Read every value below as a machine-learned estimate of what the stated method would give, not as a calculation or measurement. Some random noise has been added.

If surrogate hybrid DFT (HSE06) is used for a pair made of vanadium at the hafnium position and interstitial chlorine in hafnon (hafnium orthosilicate), the resulting binding energy of the complex (neutral defects, positive if bound) is 6.00 eV.
Within surrogate hybrid DFT (HSE06), the complex binding energy (neutral pair from neutral constituents, energy released on pairing) for a Zn_Al-F_O pair in rhombohedral LaAlO3 (R-3c) comes to 4.8 eV.
What does surrogate hybrid DFT (HSE06) give for the binding energy (positive if they attract) (between neutral defects) of a tantalum–chromium defect pair (Ta_i–Cr_i) in monoclinic InGaZnO4 (P2/m, chemically ordered alloy)? 0.4 eV.
What does surrogate hybrid DFT (HSE06) give for the binding energy (positive if they attract) (between neutral defects) of Se on O's site next to interstitial Ru in ZrSiO4 (I41/amd)? about 0.4 eV.
Note that the surrogate hybrid DFT (HSE06) pair binding energy (neutral pair from neutral constituents, energy cost of separating the pair) for a F–Ti defect pair (F_{C}–Ti_{Si}) in 4H-silicon carbide (P63mc) is about 1.7 eV.
The value we adopt for the surrogate hybrid DFT (HSE06) binding energy of the complex for neutral defects (energy released on pairing) of S_i–Zr_i in AlN is about 4.3 eV.
In the case of a Pt–O defect pair (Pt_Be–Oᵢ) in wurtzite beryllia, the binding energy for neutral pair from neutral constituents (energy released on pairing) from surrogate hybrid DFT (HSE06) is about 5.7 eV.
Note on a defect pair of Te on the S site and a Fe interstitial defect in 2H-tungsten disulfide: binding energy E_b (positive means attraction) for neutral pair from neutral constituents with surrogate hybrid DFT (HSE06) is 0.1 eV.
